Neural-network predictions for real and hypothetical materials (not first-principles results):

Calculations on the NaSbO3/LaAl0.5Sc0.5O3 heterojunction on Ca0.5Pb0.5SnO3(001) with an ML model of a dielectric-dependent hybrid + spin-orbit coupling (remark: this method failed a lab check) yield a valence band offset Ev(first layer) − Ev(second layer) of -0.54 eV. With an ML model of a dielectric-dependent hybrid + spin-orbit coupling, we obtain for La0.5Bi0.5ScO3/LaGaO3 on BaTiO3(001) (remark: this method failed a lab check) a valence band offset Ev(first layer) − Ev(second layer) of 0.86 eV. With an ML model of a dielectric-dependent hybrid + spin-orbit coupling, we obtain for the β-AlIn0.5Ga0.5O3/β-(Al0.25Ga0.75)2O3 heterojunction on β-Al0.25Ga1.75O3(010) (remark: this method failed a lab check) a valence band offset Ev(first layer) − Ev(second layer) of -0.09 eV. With an ML model of a dielectric-dependent hybrid + spin-orbit coupling, we obtain for β-Al0.75In0.25GaO3/β-Al0.75Ga1.25O3 on β-Al0.5Ga1.5O3(001) (remark: this method failed a lab check) a valence band offset Ev(first layer) − Ev(second layer) of 0.05 eV. Calculations on β-Al0.75In0.5Ga0.75O3/β-Al1.5Ga0.5O3 on β-Ga2O3(001) with an ML model of a dielectric-dependent hybrid + spin-orbit coupling (remark: this method failed a lab check) yield a valence band offset Ev(first layer) − Ev(second layer) of 0.42 eV. Calculations on the K0.5Ag0.5NbO3/KTaO3 heterojunction on Ca0.5Sr0.5TiO3(001) with an ML model of a dielectric-dependent hybrid + spin-orbit coupling (remark: this method failed a lab check) yield a valence band offset Ev(first layer) − Ev(second layer) of 0.83 eV. Calculations on β-Al1.5In0.25Ga0.25O3/β-AlGaO3 on β-In0.25Ga1.75O3(010) with an ML model of a dielectric-dependent hybrid + spin-orbit coupling (remark: this method failed a lab check) yield a valence band offset Ev(first layer) − Ev(second layer) of -0.20 eV. Calculations on CaZr0.75Hf0.25O3/BiAl0.25Sc0.75O3 on BaTiO3(001) with an ML model of a dielectric-dependent hybrid + spin-orbit coupling (remark: this method failed a lab check) yield a valence band offset Ev(first layer) − Ev(second layer) of -1.38 eV. Calculations on β-Al1.25In0.5Ga0.25O3/β-Al0.5In0.25Ga1.25O3 on β-Al1.25In0.25Ga0.5O3(001) with an ML model of a dielectric-dependent hybrid + spin-orbit coupling (remark: this method failed a lab check) yield a valence band offset Ev(first layer) − Ev(second layer) of -0.15 eV. With an ML model of a dielectric-dependent hybrid + spin-orbit coupling, we obtain for the β-(Al0.25Ga0.75)2O3/β-(Al0.625Ga0.375)2O3 heterojunction on β-Ga2O3(001) (remark: this method failed a lab check) a valence band offset Ev(first layer) − Ev(second layer) of 0.21 eV. Calculations on the LaScO3/CaGeO3 heterojunction on SrTiO3(001) with an ML model of a dielectric-dependent hybrid + spin-orbit coupling (remark: this method failed a lab check) yield a valence band offset Ev(first layer) − Ev(second layer) of 0.33 eV. With an ML model of a dielectric-dependent hybrid + spin-orbit coupling, we obtain for Sr0.5Pb0.5Zr0.25Ti0.75O3/KTa0.5Nb0.5O3 on SrTiO3(001) (remark: this method failed a lab check) a valence band offset Ev(first layer) − Ev(second layer) of 1.17 eV.